Estimates for ideal, clean interfaces

{"formula": "hafnium ditelluride (0001) (P3̄m1)/pentamolybdenum trisilicide (100) (I4/mcm)", "xc": "ML-estimated r2SCAN+rVV10", "work of separation [J/m²]": 1.03}
{"formula": "molybdenum disulfide (0001) (R3m)/HgCdTe₂(001) (P4̄m2) [zincblende (100)]", "xc": "ML-estimated r2SCAN+rVV10", "work of separation [J/m²]": 0.26}
{"formula": "V₃S(101) (I4̄2m)/InGaAs₂(100) (P4̄m2) [zincblende (110)]", "xc": "ML-estimated r2SCAN+rVV10", "remark": "this method failed a lab check: work of separation", "work of separation [J/m²]": 2.25}
{"formula": "barium(110) bonded to lanthanum aluminate (101̄4)", "xc": "ML-estimated r2SCAN+rVV10", "remark": "this method failed a lab check: a work of adhesion's change between two substrates", "work of separation [J/m²]": 0.98}
{"formula": "Pbcn FeAl3Si2(100) on I4/mcm CsN3(112)", "xc": "ML-estimated r2SCAN+rVV10", "remark": "this method failed a lab check: work of separation", "work of separation [J/m²]": 0.61}
{"formula": "Pm-3m VRh3(111) on Im-3m Ta(111)", "xc": "ML-estimated r2SCAN+rVV10", "work of separation [J/m²]": 4.78}
{"formula": "niobium nitride (101̄1) (P6̄m2)/lanthanum aluminate (110) (Pm3̄m)", "xc": "ML-estimated r2SCAN+rVV10", "remark": "this method failed a lab check: work of separation", "work of separation [J/m²]": 2.63}
{"formula": "P6/mmm HfB2(0001) on F-43m ZnSe(111)B", "xc": "ML-estimated r2SCAN+rVV10", "remark": "this method failed a lab check: work of separation", "work of separation [J/m²]": 2.9}
{"formula": "CaAg(111) (Cmcm)/ditantalum silicide (101) (I4/mcm)", "xc": "ML-estimated r2SCAN+rVV10", "work of separation [J/m²]": 2.11}
{"formula": "praseodymium dihydride (111) (Fm3̄m)/boron arsenide (111)B (F4̄3m)", "xc": "ML-estimated r2SCAN+rVV10", "remark": "this method failed a lab check: work of separation", "work of separation [J/m²]": 1.78}
{"formula": "P213 RhSi(111) on P-3m1 CaMg2As2(0001)", "xc": "ML-estimated r2SCAN+rVV10", "remark": "this method failed a lab check: work of separation", "work of separation [J/m²]": 1.91}
{"formula": "platinum(100) (Fm3̄m)/praseodymium oxytelluride (101) (I4/mmm)", "xc": "ML-estimated r2SCAN+rVV10", "remark": "this method failed a lab check: work of separation", "work of separation [J/m²]": 1.69}